| Compound | Symmetry | Case | Theory | Heat capacity at constant volume (Cv) [MJ/(m³ K)] |
|---|---|---|---|---|
| CsNa4Au2F17 | Pm, no. 6 | at 300 kelvin | ML-r2SCAN | 2.37 |